Surrogate-model predictions

* P6/mmm YbSi2(10-11) on R-3m Bi2Te2S(0001): ML-estimated r²SCAN+rVV10 (remark: this method failed a lab check: work of separation) work per unit area to separate the interface into two free surfaces 0.6 J/m2
* hexagonal AuSn(10-10) with a TaN(10-11) [P-6m2] overlayer: ML-estimated r²SCAN+rVV10 work per unit area to separate the interface into two free surfaces 2.9 J/m2
* C2/m CuAl(001) on Pnma LaLuO3(001): ML-estimated r²SCAN+rVV10 (remark: this method failed a lab check: work of separation) work per unit area to separate the interface into two free surfaces 1.8 J/m2
* cubic Li2Te(111) with a rhombohedral RbErS2(10-14) overlayer: ML-estimated r²SCAN+rVV10 work per unit area to separate the interface into two free surfaces 0.6 J/m2
* cubic PrN(100) with a B35 CoSn(0001) overlayer: ML-estimated r²SCAN+rVV10 (remark: this method failed a lab check: work of separation) work per unit area to separate the interface into two free surfaces 2 J/m2
* MgCu2-type HfMo2(110) with a monoclinic Hf2Te(001) overlayer: ML-estimated r²SCAN+rVV10 work per unit area to separate the interface into two free surfaces 2.6 J/m2
* β-BiF3(010) with a cubic LiCl(100) overlayer: ML-estimated r²SCAN+rVV10 work per unit area to separate the interface into two free surfaces 0.5 J/m2
* orthorhombic Y3Ge5(010) with a face-centered cubic Al(111) overlayer: ML-estimated r²SCAN+rVV10 work per unit area to separate the interface into two free surfaces 1.5 J/m2
* trigonal SrZn2P2(0001) with an orthorhombic YSi(111) overlayer: ML-estimated r²SCAN+rVV10 (remark: this method failed a lab check: work of separation) work per unit area to separate the interface into two free surfaces 1.5 J/m2
* cubic YPo(100) with a cubic TiN(100) overlayer: ML-estimated r²SCAN+rVV10 work per unit area to separate the interface into two free surfaces 0.7 J/m2
* hexagonal MoS2(0001) with a cubic Laves phase YRh2(111) overlayer: ML-estimated r²SCAN+rVV10 (remark: this method failed a lab check: work of separation) work per unit area to separate the interface into two free surfaces 1.9 J/m2
* rutile-type IrO2(100) with a tetragonal TiGa3(112) overlayer: ML-estimated r²SCAN+rVV10 work per unit area to separate the interface into two free surfaces 3.7 J/m2
* CrB-type NiB(111) with an anti-ThCr2Si2-type Gd2BiO2(001) overlayer: ML-estimated r²SCAN+rVV10 work per unit area to separate the interface into two free surfaces 2.6 J/m2
* hexagonal Hf(0001) with a rutile-type IrO2(101) overlayer: ML-estimated r²SCAN+rVV10 work per unit area to separate the interface into two free surfaces 6.5 J/m2
* P4132 Ta3Al2C(110) on Pm-3m FeCo(110): ML-estimated r²SCAN+rVV10 work per unit area to separate the interface into two free surfaces 3.9 J/m2
* tetragonal Cu2ZnGeS4(001) with an orthorhombic Cd2GeAs4(001) overlayer: ML-estimated r²SCAN+rVV10 work per unit area to separate the interface into two free surfaces 0.6 J/m2
* orthorhombic PdSi(011) with a hexagonal Ti3Se4(11-20) overlayer: ML-estimated r²SCAN+rVV10 work per unit area to separate the interface into two free surfaces 0.7 J/m2
* hexagonal AlN(11-20) with a MgCu2-type ZrW2(110) overlayer: ML-estimated r²SCAN+rVV10 (remark: this method failed a lab check: work of separation) work per unit area to separate the interface into two free surfaces 2.8 J/m2
* I4/mmm ZrAl3(001) on Pm-3m BaSnO3(100): ML-estimated r²SCAN+rVV10 (remark: this method failed a lab check: work of separation) work per unit area to separate the interface into two free surfaces 3 J/m2
* FeB-type TiB(001) with a MAX-phase V2GaC(10-10) overlayer: ML-estimated r²SCAN+rVV10 work per unit area to separate the interface into two free surfaces 3.6 J/m2
* Pb(111)–Mo-ended Mo3Si(001) interface: ML-estimated r²SCAN+rVV10 (remark: this method has passed no lab check, and failed one on pairs that react) reversible work per unit area to separate the interface into two free surfaces 2.1 J/m2
* trigonal MgBr2(0001) with a rhombohedral Ba3Nb2O8(0001) overlayer: ML-estimated r²SCAN+rVV10 work per unit area to separate the interface into two free surfaces 0.2 J/m2
* rhombohedral MoB2(10-14) with a tetragonal CuMnAs(100) overlayer: ML-estimated r²SCAN+rVV10 work per unit area to separate the interface into two free surfaces 2.7 J/m2
* trigonal Nd2O2S(0001) with a tetragonal CuAu(110) overlayer: ML-estimated r²SCAN+rVV10 (remark: this method failed a lab check: work of separation) work per unit area to separate the interface into two free surfaces 1.1 J/m2